Approximate values: calculated results with some random noise added.

According to approximate DFT-r2SCAN, the energy barrier for migration along [0 1 0] for S$_{i}$ migration in orthorhombic yttrium(III) fluoride (#62, 2+ charge state) equals about 0.45 eV.
Within the approximate dielectric-dependent hybrid+SOC approximation, the valence band offset E$_v$(AgNbO$_3$) − E$_v$(KTa$_{0.5}$Nb$_{0.5}$O$_3$) for AgNbO3/KTa0.5Nb0.5O3 on AgNbO3(001) takes the value 0.9 eV.
At the approximate DFT-HSE06 level, the metastable transition level ε(-/2-) measured from the VBM for a phosphorus–indium divacancy in ZB indium monophosphide is about 0.5 eV.
The short answer is that the approximate DFT-HSE06 E$_b$ (neutral defects, energy released on pairing) for a complex of an Y atom occupying an Al lattice site and a Ge atom occupying an Al lattice site in α-aluminum(III) oxide is about 0.03 eV.
For S migration by the vacancy mechanism in TaN (P-6m2, WC-type, on N's site, paired with a vacancy of N), the migration energy in the (0 0 1) plane expected from approximate DFT-r2SCAN is 5.2 eV.
The predicted lowest energy found relative to the nearest-neighbour configuration for defects 5.68 Å apart in charge state 0 for a complex of substitutional Bi and substitutional B in diamond-cubic germanium, using approximate DFT-r2SCAN, is about 0.3 eV.
The approximate DFT-HSE06 value of the interfacial segregation energy (Ge bulk reference) for Se substituting for Ge at the interface between GaAs and the Ge(001) substrate (1.55×10¹⁴/cm²) is -0.49 eV.
Note on a complex of a Si atom occupying a B lattice site and a Mg atom occupying a B lattice site in h-boron nitride (#194): E$_b$ (Mg$_{B}$ (q = +1) + Si$_{B}$ (q = +1) → (Mg$_{B}$–Si$_{B}$) (q = +2), energy released on pairing) with approximate DFT-HSE06 is 0.3 eV.
For a system consisting of a complex of the F interstitial and a F atom occupying an O lattice site in α-quartz silicon(IV) oxide (remark: the host may rearrange around F_O(0); F_i can rearrange into a lower defect), the approximate DFT-HSE06 E$_b$ (neutral defects, energy released on pairing) is about 6.92 eV.
Within the approximate DFT-r2SCAN approximation, the ΔE$_m$ for 3D migration for Zr$_{i}$ migration in garnet Y$_3$Al$_5$O$_{12}$ (#230, 4+ charge state) (remark: In r2SCAN a form with the displaced host atom further from the guest, or the host further rearranged, lies up to 0.2 eV below the lowest compact form) takes the value 1.65 eV.
